{"compound": "AlSrBiS4", "space_group": "P2_1/m", "method": "ML-HSE06", "predicted smallest direct band-gap energy E_g,dir [eV]": 2.71}
{"compound": "W6NiIr5", "space_group": "Immm", "method": "ML-r2SCAN", "real part of the dielectric function at 633 nm": 4.5}
{"compound": "Ca8CrGe7O24", "space_group": "P-1", "method": "ML-r2SCAN", "predicted volume deformation potential of the band gap a_V [eV]": -1.72}
{"compound": "C7H4NaN4O3", "space_group": "P2_1/c", "method": "ML-r2SCAN+rVV10 shifted to the HSE06 gap", "n(589 nm)": 1.91}